- LiSr₂NTe (P4/mmm, #123): ML-r2SCAN meta-GGA hole density of states mass 1.48 m_e
- Zn2PaCuO6 (Cm): ML-r2SCAN meta-GGA hole density of states mass 5.1 m_e
- RbAgCdTe₂ (P-1, #2): ML-r²SCAN+rVV10 hole density of states mass 1.50 m_e
- Sr₃P₆O₆N₈ (P-3, #147): ML-r2SCAN meta-GGA hole density of states mass 2.22 m_e
- Ta₂CdO₆ (C2/c, #15): ML-r2SCAN meta-GGA hole density of states mass 3.33 m_e
- C₄H₁₂Cu₃N₂₀ (P-1, #2): ML-r²SCAN+rVV10 hole density of states mass 7.8 m_e
- PF5 (Cc): ML-r²SCAN+rVV10 hole density of states mass 21.3 m_e
- Ra₃MgTa₂O₉ (P-3m1, #164): ML-r²SCAN+U hole density of states mass 5.6 m_e
- BeFe₃Si₄O₁₂ (C2, #5): ML-r²SCAN+U hole density of states mass 18.7 m_e
- C₆H₁₂Cl₂CuN₄S₄ (P2₁/c, #14): ML-r²SCAN+rVV10 hole density of states mass 8.1 m_e
- RbNaHfO3 (Cmcm): ML-r2SCAN meta-GGA hole density of states mass 5.7 m_e
- Ga4SnAs2Se (I-42m): ML-r²SCAN+rVV10 hole density of states mass 1.00 m_e
- Mg₃₁RuC₄₈ (Cm, #8): ML-r2SCAN meta-GGA hole density of states mass 4.5 m_e
- Sc₄CdSe₇ (Cm, #8): ML-r²SCAN+rVV10 hole density of states mass 0.82 m_e
- Sm4Mn2NiPdO12 (P1): ML-r2SCAN meta-GGA hole density of states mass 2.28 m_e
- CdFePS (R3m): ML-r²SCAN+rVV10 hole density of states mass 2.49 m_e
- P₇H₉ClCuN (C2/c, #15): ML-r²SCAN+rVV10 hole density of states mass 6.6 m_e
- Tl₂YUSe₄ (P2/m, #10): ML-r²SCAN+rVV10 hole density of states mass 3.60 m_e
- Na₃Cr₂TiO₆ (C2/m, #12): ML-r2SCAN meta-GGA hole density of states mass 9.1 m_e
- Gd₂(PbN₂)NCl (Cmmm, #65): ML-r2SCAN meta-GGA hole density of states mass 1.58 m_e
- Al₂MoO₄(SeO₃)₂ (Pnma, #62): ML-r2SCAN meta-GGA hole density of states mass 6.6 m_e
- Hg₂SnWO₆ (I4/mmm, #139): ML-r²SCAN+U hole density of states mass 3.57 m_e
- Al₂Te₂Se (P-43n, #218): ML-r²SCAN+rVV10 hole density of states mass 3.45 m_e
- C₁₆H₁₂N₂O₆Zn (P-1, #2): ML-r²SCAN+rVV10 hole density of states mass 9.8 m_e